Surrogate-model predictions

ML-r²SCAN+rVV10 run on L12 ScRh3 (110)/rhombohedral PdCoO2 (0001) interface finished: work of separation W_sep = 4.28 J m-2
ML-r²SCAN+rVV10 run on cubic LiBr (100)/monoclinic AlNbO4 (20-1) interface finished: work of separation W_sep = 0.48 J m-2
ML-r²SCAN+rVV10 run on Mg-terminated aluminium diboride-type MgB2 (0001) with a Tl (0001) overlayer (remark: this method has passed no lab check, and failed one on pairs that react) finished: work of separation W_sep = 1.3 J m-2
ML-r²SCAN+rVV10 run on cubic ScSe (100)/NaCl-type LiI (110) interface (remark: this method failed a lab check: work of separation) finished: work of separation W_sep = 0.26 J m-2
ML-r²SCAN+rVV10 run on tetragonal CuAl2 (110)/tetragonal Nb4N5 (100) interface finished: work of separation W_sep = 2.17 J m-2
ML-r²SCAN+rVV10 run on orthorhombic PdGe (011)/hexagonal Zn (0001) interface finished: work of separation W_sep = 1.45 J m-2
ML-r²SCAN+rVV10 run on tetragonal MoSi2 (101)/tetragonal K2HgO2 (001) interface (remark: this method failed a lab check: work of separation) finished: work of separation W_sep = 0.72 J m-2
ML-r²SCAN+rVV10 run on orthorhombic LaRh (001)/body-centered cubic Ta (110) interface finished: work of separation W_sep = 3.13 J m-2
ML-r²SCAN+rVV10 run on monoclinic Ir4Si5 (001)/orthorhombic PtGe (001) interface finished: work of separation W_sep = 3.32 J m-2
ML-r²SCAN+rVV10 run on D03 LaMg3 (100)/cubic LaRh2 (110) interface finished: work of separation W_sep = 2.78 J m-2
ML-r²SCAN+rVV10 run on hexagonal Ti (10-11)/orthorhombic RuP2 (010) interface (remark: this method failed a lab check: work of separation) finished: work of separation W_sep = 5.09 J m-2
ML-r²SCAN+rVV10 run on P-3m1 Ag2F(10-10) on P-3m1 Rb2PtC2(10-10) (remark: this method failed a lab check: work of separation) finished: work of separation W_sep = 0.58 J m-2
ML-r²SCAN+rVV10 run on face-centered cubic Pt (111)/orthorhombic Rb2PtS2 (011) interface (remark: this method failed a lab check: work of separation) finished: work of separation W_sep = 0.99 J m-2
ML-r²SCAN+rVV10 run on 413 MAX phase AlTi4N3 (0001)/tetragonal BaO2 (110) interface (remark: this method failed a lab check: work of separation) finished: work of separation W_sep = 4.84 J m-2
ML-r²SCAN+rVV10 run on full-Heusler Co2FeAl (111)/cubic Ir (100) interface finished: work of separation W_sep = 5.48 J m-2
ML-r²SCAN+rVV10 run on tetragonal FePt (100)/cubic LaPt2 (110) interface finished: work of separation W_sep = 2.99 J m-2